According to ML-r2SCAN, BaPt2Mg3 (Cmcm, no. 63) has an electrical resistivity times electron MFP of 23.5 ×10⁻¹⁶ Ω m².